A fitted model's guesses for possibly hypothetical materials.

Calculations on a Hf_i center in Ca6HfSe8 (space group P-1, no. 2) (under the most favorable growth conditions for the defect) with ML-r2SCAN with HSE06 band edges (remark: further charges may be stable) yield a formation energy ΔE_f with the Fermi level at the center of the bandgap of 0.42 eV.